Machine-learning estimates, not calculations

Within ML-predicted HSE06, Mo at a site normally held by Hf directly beside one Sc atom in place of a host Hf atom in monoclinic HfO2 is found to have a binding energy (positive if they attract) (Mo_Hf(+1) + Sc_Hf(-1) → Mo_Hf–Sc_Hf(0)) of 0.29 eV.
A vacancy of N next to interstitial Co in wurtzite GaN was studied in surrogate HSE06, where its binding energy (positive if they attract) (v_N(0) + Co_i(+1) → v_N–Co_i(+1)) equals 1.52 eV.
Within ML-HSE06, a N atom at an interstitial site paired with interstitial O in β-Ga2O3 is found to have an energy gain upon N_i(0) + O_i(0) → N_i–O_i(0) of 0.65 eV.
A nearest-neighbor pair of copper at a zirconium site and chlorine on the oxygen site in monoclinic ZrO2 (P21/c) was studied in ML-predicted HSE06, where its binding energy (positive if they attract) (Cl_O(+3) + Cu_Zr(0) → Cl_O–Cu_Zr(+3)) equals 2.03 eV.
Ti on Zr's site next to interstitial Cu in HfZrO4 (Pc) (an ordered alloy) was studied in ML-estimated HSE06, where its stabilization energy of the pair in Ti_Zr(-1) + Cu_i(+1) → Ti_Zr–Cu_i(0) equals 0.66 eV.
The nearest-neighbour configuration of Ga substituting for Mg and the Be_i defect in rock-salt MgO was studied in ML-HSE06, where its binding energy (positive if they attract) (Ga_Mg(-1) + Be_i(0) → Ga_Mg–Be_i(-1)) equals 0.94 eV.
Within estimated HSE06, one K atom in place of a host Hf atom next to Lu substituting for Si in HfSiO4 (I41/amd) is found to have a binding energy for K_Hf(-1) + Lu_Si(0) → K_Hf–Lu_Si(-1) of 0.99 eV.
Within estimated HSE06, an O interstitial beside Sc on the Si site in 4H-SiC is found to have a binding energy (positive if they attract) (between neutral defects) of 1.33 eV.
A single Ag atom replacing Al and Fe on the Al sublattice on neighbouring sites in wurtzite AlN was studied in surrogate HSE06, where its binding energy with the Fermi level at the conduction band's bottom equals -0.89 eV.
S on the O site next to a C interstitial in α-quartz SiO2 was studied in ML-predicted HSE06, where its reaction energy gain for S_O(0) + C_i(+2) → S_O–C_i(+2) equals 1.25 eV.
Within surrogate HSE06, the C_O-H_i pair in rutile SnO2 is found to have a binding energy when E_F lies at the conduction band's bottom of 1.15 eV.
A complex of Sb in place of one Si atom and a Na_i interstitial in diamond cubic Si was studied in ML-predicted HSE06, where its fixed-charge binding energy (q = 0) equals -0.05 eV.
Within ML-HSE06, an extra, interstitial Be atom beside C on the Ga site in cubic GaP is found to have a binding energy (positive if they attract) (C_Ga(-1) + Be_i(0) → C_Ga–Be_i(-1)) of 1.81 eV.
Within ML-predicted HSE06, the nearest-neighbour configuration of As occupying one N site and the La-on-Si substitution in β-Si3N4 (P63/m) is found to have a reaction energy gain for As_N(+1) + La_Si(0) → As_N–La_Si(+1) of 2.09 eV.
The Ag_W-Ti_W pair in bulk 2H-WSe2 was studied in ML-estimated HSE06, where its charge-conserving binding energy for Ag_W(0) + Ti_W(-1) → Ag_W–Ti_W(-1) equals 0.61 eV.
A complex of substitutional Mg on the Zn sublattice and Ta on the In site in crystalline InGaZnO4, with Ga and Zn ordered in rows was studied in estimated HSE06, where its charge-conserving binding energy for Mg_Zn(0) + Ta_In(+2) → Mg_Zn–Ta_In(+2) equals 0.06 eV.